Machine-learning estimates, not calculations

In(101) on B-ended NbB2(0001) (aluminium diboride structure); ML-r²SCAN+rVV10 (remark: this method has passed no lab check, and failed one on pairs that react); interface separation energy 1.8 J m⁻²
AuSn₄(001)/MgBr₂(0001); ML-r²SCAN+rVV10 (remark: this method failed a lab check: work of separation); work of separation per unit area 0.2 J m⁻²
Bi(0001)/BaZnOS(110); ML-r²SCAN+rVV10 (remark: this method failed a lab check: work of separation); work of separation per unit area 0.5 J m⁻²
P63/mmc CrSb(0001) on I4/mmm RbAgO(110); ML-r²SCAN+rVV10 (remark: this method failed a lab check: work of separation); work of separation per unit area 1.6 J m⁻²